Wherever a method is named below, the value is a machine-learned estimate of what it would give, not a calculation or measurement. Some random noise has been added.

The entry for the defect in silicon (Si) made by adding an interstitial chromium atom to a vacancy decorated with one Sb on adjacent substitutional sites records the ML-predicted hybrid DFT (HSE06) trapping energy (energy released when the neutral cluster binds one more neutral interstitial) as about 2.8 eV.
Based on ML-predicted hybrid DFT (HSE06), the pair binding energy (neutral pair from neutral constituents, energy released on pairing) for an Au–Co defect pair (Au_{Si}–Co_{Si}) in diamond cubic Si (#227) is estimated at 0.4 eV.
Modelling molybdenum on a lattice site paired with hydrogen on a lattice site in germanium with ML-predicted hybrid DFT (HSE06), one finds that the binding energy (positive if they attract) (between neutral defects) is 1.8 eV.
Question: For a cluster of one Se and one Al substituted next to a vacancy in diamond-cubic Ge (#227), what is the total binding energy (fully separated minus clustered, neutral charge states throughout) in ML-predicted hybrid DFT (HSE06)? Answer: 3.2 eV.
Applied to the complex formed when an extra ruthenium atom between lattice sites joins a dopant-vacancy complex of composition As3V in elemental silicon (Si), ML-predicted hybrid DFT (HSE06) gives the capture energy (drop in energy on adding one neutral interstitial to the neutral cluster) as 2.1 eV.
[ML-predicted hybrid DFT (HSE06)] The binding energy Eb for neutral defects (positive if bound) for the aluminum–fluorine complex (Al_i–F_i) in zincblende Si0.5Ge0.5 (F-43m, #216, ordered arrangement of the alloy atoms) is 1.74 eV.
Next is the Co-Li pair (Co(i)–Li(Si)) in diamond cubic Si (Fd-3m, cubic), where ML-predicted hybrid DFT (HSE06) puts the pair binding energy (energy cost of separating the pair) for neutral defects at 2.6 eV.
Property: total complex binding energy (summed formation energies of the neutral constituents minus that of the neutral cluster); system: the vacancy-centred CZn3V cluster in Si-I; ML-predicted hybrid DFT (HSE06) value: about 5.4 eV.
Question: For a B–Mo defect pair (B_{i}–Mo_{i}) in Si, what is the binding energy of the complex for neutral defects (> 0 is attractive) in ML-predicted hybrid DFT (HSE06)? Answer: 1.38 eV.
Going by ML-predicted hybrid DFT (HSE06), the binding energy (positive if they attract) (between neutral defects) for the (F_{Si} + Be_{Ge}) complex in zinc-blende SiGe (F-43m, cubic, atomically ordered alloy) should be 1.8 eV.
Question: For interstitial sulfur trapped by a single Se3V defect in diamond cubic silicon (Fd-3m) (remark: all defects neutral), what is the binding energy of the added interstitial in ML-predicted hybrid DFT (HSE06)? Answer: about 2.10 eV.
System: the complex formed by substitutional Sr and a Cu interstitial defect ($\mathrm{Sr_{Si}}$–$\mathrm{Cu_{i}}$) in elemental silicon-I; functional: ML-predicted hybrid DFT (HSE06); binding energy E$_{b}$ (isolated defects minus complex) for neutral defects: 2.5 eV.
